Learned estimates of DFT results for materials that may not exist (not calculations)

When amorphous Al45Si23Sn19Zr13 oxynitride with 44% N is calculated with ML-r2SCAN meta-GGA (remark: a learned potential made the glass), the static dielectric constant is 13.1.
We ran ML-r2SCAN meta-GGA on CaMg3ScAl3Ge4 (I4_122) and found that its energy of formation is -0.33 eV/atom.